Within ML-r²SCAN+rVV10, LaCdIr [P4/nmm] is found to have an elastic shear modulus of 25.9 GPa.